Estimated by a model fitted to DFT

Cu3Al(100)/Ir(110) stack
functional: estimated r²SCAN+rVV10
W_sep: 4.53 J m-2

ScGe(111)/ZrC(100) stack
functional: estimated r²SCAN+rVV10
W_sep: 1.98 J m-2

ScAl3(110)/AgGaS2(103) stack
functional: estimated r²SCAN+rVV10
remark: this method failed a lab check: work of separation
W_sep: 1.85 J m-2

SrPd5(10-10)/Ti3Se4(11-20) stack
functional: estimated r²SCAN+rVV10
W_sep: 1.66 J m-2